Machine-learning estimates, not calculations

Hf0.5Zr0.5O2 in hafnia's polar orthorhombic form, with Hf and Zr in alternate (001) planes, Be on Hf's site next to Ge on Hf's site by ML-estimated HSE06 (remark: shallow levels aren't counted) -> thermodynamic charge transition level (0/-2) from the valence band 1.46 eV
4H-SiC, Sc on C's site next to a vacancy of C by surrogate HSE06 (remark: shallow levels aren't counted) -> transition level above valence band (+2/+1) 0.93 eV
α-Al2O3, Sc in place of one Al atom next to Si in place of one O atom by estimated HSE06 (remark: shallow levels aren't counted) -> +6/+4 charge-state transition energy above the VBM 1.48 eV
m-HfO2, complex of Nb in place of one Hf atom and interstitial Cr by ML-HSE06 (remark: shallow levels aren't counted) -> E(+2/+1) − E_VBM 3.21 eV
silicon, 1NN complex of a single Mg atom replacing Si with the H_i defect by ML-HSE06 (remark: shallow levels aren't counted) -> ε(+1/0) referenced to the valence band edge 0.18 eV
beta-Si3N4 (space group P63/m), C on Si's site next to interstitial vanadium (V, which isn't a vacancy) by estimated hybrid DFT (HSE06) (remark: shallow levels aren't counted) -> (0/−) acceptor level above the valence band 3.54 eV